ML-r2SCAN+rVV10 gives melt-quenched amorphous Zn0.76Ge0.18Si0.06O1.24 (remark: a learned potential made the glass) a formation energy of -1.72 eV/atom.

ML-r2SCAN+rVV10 gives melt-quenched amorphous Lu42Se29Zr29 (remark: a learned potential made the glass) a formation energy of -0.99 eV/atom.

ML-r2SCAN+rVV10 gives melt-quenched amorphous Si0.79B0.15Ca0.06O1.865 (remark: a learned potential made the glass) a formation energy of -2.93 eV/atom.

ML-r2SCAN+rVV10 gives melt-quenched amorphous Si0.8Al0.16Ca0.04OxNy (N/(N+O) = 0.61) (remark: a learned potential made the glass) a formation energy of -1.79 eV/atom.

ML-r2SCAN meta-GGA gives melt-quenched amorphous Co47Fe43S10 (remark: a learned potential made the glass) a formation energy of -0.02 eV/atom.

ML-r2SCAN meta-GGA gives a-Fe82Nb8P10 (remark: a learned potential made the glass) a formation energy of 0.00 eV/atom.

ML-r2SCAN+rVV10 predicts that melt-quenched amorphous Bi0.52Si0.48O1.74 (remark: a learned potential made the glass) has a formation energy of -2.19 eV/atom.

ML-r2SCAN meta-GGA predicts that a-Fe48Ga31Hf21 (remark: a learned potential made the glass) has a formation energy of -0.08 eV/atom.

ML-r2SCAN+rVV10 predicts that melt-quenched amorphous W0.65Te0.26Hf0.09O2.65 (remark: a learned potential made the glass) has a formation energy of -2.12 eV/atom.

ML-r2SCAN+rVV10 gives melt-quenched amorphous Al0.54Ge0.38La0.08O1.69 (remark: a learned potential made the glass) a formation energy of -2.66 eV/atom.

ML-r2SCAN+rVV10 predicts that melt-quenched amorphous B0.57Si0.43 (ρ = 2.342 g/cm³) (remark: a learned potential made the glass) has a formation energy of 0.30 eV/atom.

ML-r2SCAN+rVV10 gives melt-quenched amorphous Si0.67Al0.17Zr0.16O1.915 (remark: a learned potential made the glass) a formation energy of -3.08 eV/atom.

ML-r2SCAN+rVV10 predicts that melt-quenched amorphous Nb0.57Si0.38Zn0.05O2.235 (remark: a learned potential made the glass) has a formation energy of -2.84 eV/atom.

ML-r2SCAN+rVV10 predicts that melt-quenched amorphous Al0.76Ba0.12Sr0.12OxNy (N/(N+O) = 0.29) (remark: a learned potential made the glass) has a formation energy of -2.65 eV/atom.

ML-r2SCAN+rVV10 gives melt-quenched amorphous H36N3Zn61 (ρ = 2.195 g/cm³) (remark: a learned potential made the glass) a formation energy of 0.13 eV/atom.

ML-r2SCAN+rVV10 predicts that amorphous Y55Cu35Zr10 oxynitride with 47% N (remark: a learned potential made the glass) has a formation energy of -2.22 eV/atom.

ML-r2SCAN+rVV10 gives melt-quenched amorphous B0.56Ge0.32Al0.12O1.66 (remark: a learned potential made the glass) a formation energy of -2.29 eV/atom.

ML-r2SCAN+rVV10 gives melt-quenched amorphous Ge29S31Sn40 (remark: a learned potential made the glass) a formation energy of -0.08 eV/atom.

ML-r2SCAN+rVV10 gives melt-quenched amorphous Al0.78Na0.22O1.28 (remark: a learned potential made the glass) a formation energy of -3.06 eV/atom.

ML-r2SCAN+rVV10 gives melt-quenched amorphous As13Nb24Sb6Se57 (remark: a learned potential made the glass) a formation energy of -0.52 eV/atom.

ML-r2SCAN meta-GGA predicts that a-Ag11Co33Zr56 (remark: a learned potential made the glass) has a formation energy of -0.03 eV/atom.

ML-r2SCAN+rVV10 predicts that melt-quenched amorphous Hf0.55La0.4Zr0.05OxNy (N/(N+O) = 0.59) (remark: a learned potential made the glass) has a formation energy of -2.49 eV/atom.

ML-r2SCAN+rVV10 gives melt-quenched amorphous In0.39Sn0.28Ga0.24Al0.09O1.64 (remark: a learned potential made the glass) a formation energy of -1.94 eV/atom.

ML-r2SCAN+rVV10 gives amorphous Si79Na11Zr10 oxide (remark: a learned potential made the glass) a formation energy of -2.99 eV/atom.

ML-r2SCAN+rVV10 predicts that melt-quenched amorphous Al43In21Se36 (remark: a learned potential made the glass) has a formation energy of -0.58 eV/atom.

ML-r2SCAN+rVV10 predicts that melt-quenched amorphous Si0.71Ca0.29OxNy (N/(N+O) = 0.5) (remark: a learned potential made the glass) has a formation energy of -2.14 eV/atom.

ML-r2SCAN+rVV10 gives melt-quenched amorphous Si0.77Al0.23OxNy (N/(N+O) = 0.13) (remark: a learned potential made the glass) a formation energy of -2.70 eV/atom.

ML-r2SCAN+rVV10 predicts that melt-quenched amorphous Si0.96Ta0.04OxNy (N/(N+O) = 0.83) (remark: a learned potential made the glass) has a formation energy of -1.35 eV/atom.

ML-r2SCAN+rVV10 gives melt-quenched amorphous Ta0.91Si0.06Ti0.03O2.455 (remark: a learned potential made the glass) a formation energy of -3.03 eV/atom.

ML-r2SCAN meta-GGA predicts that a-B27Fe56Ti17 (remark: a learned potential made the glass) has a formation energy of -0.11 eV/atom.

ML-r2SCAN+rVV10 predicts that melt-quenched amorphous Al0.43La0.31Y0.19Ti0.07O1.535 (remark: a learned potential made the glass) has a formation energy of -3.54 eV/atom.

ML-r2SCAN+rVV10 gives amorphous In17Ge28Se55 (remark: a learned potential made the glass) a formation energy of -0.30 eV/atom.